Learned estimates of DFT results for real and hypothetical materials:

ML-DFT-r2SCAN gives rhombohedral AgBa₃NpO₆ (space group R-3c) a magnetisation of 0.10 T.